ML-r2SCAN meta-GGA gives V8Ga2C3N3 (P-3m1) a bulk modulus of 231 GPa.
ML-r2SCAN meta-GGA predicts that Ni2IrPd3Pt6 (Pm-3m) has a bulk modulus of 237 GPa.
ML-r2SCAN meta-GGA gives PdPt2Mg6 (Immm) a bulk modulus of 81 GPa.
ML-r2SCAN meta-GGA gives La8Al12InPd6Ru (P4/mmm) a bulk modulus of 77 GPa.
ML-r2SCAN meta-GGA predicts that ScZr4Cu (P4/mmm) has a bulk modulus of 89 GPa.
ML-r2SCAN meta-GGA predicts that Ta9Ti4Al4W5 (P4/mmm) has a bulk modulus of 185 GPa.
ML-r2SCAN+rVV10 predicts that ZrTi3Se8 (R-3m) has a bulk modulus of 34 GPa.
ML-r2SCAN meta-GGA predicts that Sr2AlOsO6 (Cmce) has a bulk modulus of 182 GPa.
ML-r2SCAN meta-GGA gives Mg2SnGe3O6 (Pmm2) a bulk modulus of 63 GPa.
ML-r2SCAN+rVV10 predicts that Ti4BeHg4B8 (Immm) has a bulk modulus of 135 GPa.
ML-r2SCAN meta-GGA gives ScHfPt4Al2 (R-3) a bulk modulus of 177 GPa.
ML-r2SCAN+rVV10 predicts that Rb2CeTe3 (C2/m) has a bulk modulus of 23 GPa.
ML-r2SCAN meta-GGA gives TiSi3C4 (P63mc) a bulk modulus of 220 GPa.
ML-r2SCAN meta-GGA predicts that AgSi15O8Ge8 (C2/c) has a bulk modulus of 64 GPa.
ML-r2SCAN meta-GGA predicts that SrZrAl10Ni (I4mm) has a bulk modulus of 85 GPa.
ML-r2SCAN meta-GGA gives Tm6YP3S6 (P-31m) a bulk modulus of 70 GPa.